{"compound": "Ir(001) on Nb2O5(111) (B-type pentoxide structure)", "method": "ML-r2SCAN+rVV10", "remark": "this method failed a lab check", "work of separation [J m-2]": 1.40}
{"compound": "CoGaSn2Te", "space_group": "P4/mmm", "system": "(001) surface", "method": "ML-r²SCAN", "work function Φ [eV]": 4.66}
{"compound": "La2Mo3O12", "space_group": "C222", "method": "ML-r2SCAN0", "predicted band-gap energy [eV]": 6.39}
{"compound": "V3ReSi3", "space_group": "P2_1/c, #14", "method": "ML-r²SCAN", "bulk modulus [GPa]": 213}